amorphous yttrium hafnium titanium oxide (Hf/(Y+Hf+Ti) = 0.04, Ti/(Y+Hf+Ti) = 0.03)
functional: ML-r2SCAN+rVV10
remark: a learned potential made the glass
ρ: 5.3 g cm⁻³